Surrogate-model predictions

Formula	Theory	Remark	Result
MoN(10-10)/TiAlN2(001) [rock salt (100)]	ML-predicted r2SCAN+rVV10	-	work of interfacial separation 3.55 J m⁻²
Nb3Pt(100)/FeNi3(100)	ML-predicted r2SCAN+rVV10	-	work of interfacial separation 5.05 J m⁻²
AuSn(0001)/Bi3Se4(0001)	ML-predicted r2SCAN+rVV10	-	work of interfacial separation 0.65 J m⁻²
LaCuOS(001)/CeO2(111)	ML-predicted r2SCAN+rVV10	-	work of interfacial separation 1.08 J m⁻²
Mo2N(101)/W2C(010)	ML-predicted r2SCAN+rVV10	-	work of interfacial separation 5.46 J m⁻²
P6/mmm BaAg5(11-21) on Fm-3m Rh(110)	ML-predicted r2SCAN+rVV10	-	work of interfacial separation 2.83 J m⁻²
F-43m AlSb(111)A on P-3m1 MgBe2N2(0001)	ML-predicted r2SCAN+rVV10	-	work of interfacial separation 0.57 J m⁻²
ZnV2O6(001)/CaMg2N2(0001)	ML-predicted r2SCAN+rVV10	-	work of interfacial separation 1.19 J m⁻²
interface between Ba(110) and Ti-terminated Ti2AlN(0001)	ML-predicted r2SCAN+rVV10	this method has passed no lab check, and failed one on pairs that react	work of separation (WoS) 2.02 J m⁻²
HfS3(001)/GdTaO4(001)	ML-predicted r2SCAN+rVV10	-	work of interfacial separation 0.31 J m⁻²
Li(110)/trigonal Si3N4(10-10)	ML-predicted r2SCAN+rVV10	this method failed a lab check: work of separation	work of interfacial separation 2.68 J m⁻²
interface between CuAu(101) and Ti-terminated Ti3AlC2(0001)	ML-predicted r2SCAN+rVV10	this method has passed no lab check, and failed one on pairs that react	work of separation (WoS) 3.97 J m⁻²
Cmmm Ta5B6(010) on F-43m CdTe(110)	ML-predicted r2SCAN+rVV10	this method failed a lab check: work of separation	work of interfacial separation 1.08 J m⁻²
P6/mmm YB2(10-11) on Im-3 IrSb3(110)	ML-predicted r2SCAN+rVV10	this method failed a lab check: work of separation	work of interfacial separation 2.27 J m⁻²
Pmmn Ag3Sn(100) on P63/mmc Ru(0001)	ML-predicted r2SCAN+rVV10	-	work of interfacial separation 2.94 J m⁻²
Fd-3m Bi2Ru2O7(100) on Fd-3m MgCu2(100)	ML-predicted r2SCAN+rVV10	-	work of interfacial separation 3.29 J m⁻²
Fd-3m HfW2(111) on Fm-3m Li2S(111)	ML-predicted r2SCAN+rVV10	this method failed a lab check: work of separation	work of interfacial separation 1.16 J m⁻²
TaP(101)/MoSi2(001)	ML-predicted r2SCAN+rVV10	-	work of interfacial separation 2.93 J m⁻²
Sb2Te2Se(0001)/SiS2(100)	ML-predicted r2SCAN+rVV10	-	work of interfacial separation 0.14 J m⁻²
P-3m1 CaCd2Sb2(0001) on C2/m Ga2O3(100)	ML-predicted r2SCAN+rVV10	-	work of interfacial separation 0.52 J m⁻²
SrSe(100)/BAs(100)	ML-predicted r2SCAN+rVV10	-	work of interfacial separation 0.3 J m⁻²
NbP(001)/PtAl(110)	ML-predicted r2SCAN+rVV10	-	work of interfacial separation 4.01 J m⁻²
interface between Fe(110) and N-terminated Ta2N(11−21)	ML-predicted r2SCAN+rVV10	this method has passed no lab check, and failed one on pairs that react	work of separation (WoS) 3.25 J m⁻²
TiW(110) [bcc (110)]/InTaO4(110)	ML-predicted r2SCAN+rVV10	this method failed a lab check: work of separation	work of interfacial separation 2.55 J m⁻²
PdAs2(100)/TiC(100)	ML-predicted r2SCAN+rVV10	-	work of interfacial separation 1.77 J m⁻²
Os(0001)/CrGeTe3(0001)	ML-predicted r2SCAN+rVV10	this method failed a lab check: work of separation	work of interfacial separation 1.09 J m⁻²
MnGa(001)/YPt2(111)	ML-predicted r2SCAN+rVV10	-	work of interfacial separation 3.74 J m⁻²
P21/c MoO2(10-1) on P6222 TaGe2(10-11)	ML-predicted r2SCAN+rVV10	-	work of interfacial separation 1.62 J m⁻²
Immm Nb3B4(001) on Pm-3m ScPd3(110)	ML-predicted r2SCAN+rVV10	-	work of interfacial separation 4.04 J m⁻²
Ni3C(01-12)/TaB(001)	ML-predicted r2SCAN+rVV10	-	work of interfacial separation 5.73 J m⁻²
interface between Nb(110) and NbC(001)	ML-predicted r2SCAN+rVV10	this method has passed no lab check, and failed one on pairs that react	work of separation (WoS) 3.65 J m⁻²
Pm-3m MgPd(110) on Fm-3m Pt(110)	ML-predicted r2SCAN+rVV10	-	work of interfacial separation 3.59 J m⁻²